compound, symmetry, theory, remark, result
Hf₂IrPdCu₂Al₂, P4̄m2, ML-DFT (r2SCAN), -, K0 172 GPa
Na(110) deposited on TiSi₂(010) (C49 type), -, ML-r2SCAN+rVV10, this method failed a lab check, ideal work of separation (W_sep) 1.13 J/m^2